{"compound": "SrY2Ni2Al", "space_group": "No. 63", "method": "ML-r²SCAN", "visible transmittance T_vis at a film thickness of 10 nm [%]": 31.0}
{"compound": "Y2Co2Ge2C", "space_group": "No. 139", "method": "ML-r²SCAN", "visible transmittance T_vis at a film thickness of 10 nm [%]": 31.2}
{"compound": "SrNiGaSn", "space_group": "No. 160", "method": "ML-r²SCAN", "visible transmittance T_vis at a film thickness of 10 nm [%]": 41.5}
{"compound": "Be2Rh8Pt", "space_group": "No. 71", "method": "ML-r²SCAN", "visible transmittance T_vis at a film thickness of 10 nm [%]": 12.9}